Surrogate-model predictions

According to ML-HSE06, substitutional S on the Se site as a nearest neighbour of the La_W substitutional defect in 2H-WSe2 (P63/mmc) has a binding energy for all-neutral constituents of 0.4 eV.
At the ML-estimated HSE06 level, Al in place of one Y atom paired with an extra, interstitial K atom in cubic Y2O3 (Ia-3) (remark: shallow levels aren't counted) shows a (+2/+1) level measured from the valence band maximum of 0.7 eV.